Learned estimates of DFT results (not calculations).

Crystal, Space group, Case, Method, Remark, Result
graphite/1L-MoSi₂N₄ junction, -, -, ML-r2SCAN+rVV10 with HSE06 band edges, this method failed a lab check, n-type Schottky barrier height 0.98 eV
Ag₂Sc₈Sn, C2/m, -, ML-r2SCAN, -, free-carrier plasma frequency 1.45 eV
"YLuO₃–K₀.₅Ag₀.₅NbO₃ heterointerface, (001) orientation, at the in-plane lattice constant of KTaO₃", -, -, an ML model of a dielectric-dependent hybrid + SOC, this method failed a lab check, valence band offset ΔE_v (positive if lower in K₀.₅Ag₀.₅NbO₃) -0.06 eV
KAuZrTe3, P21/m, "(001) surface, from the bulk band edges", ML-HSE06, -, ionization energy 4.49 eV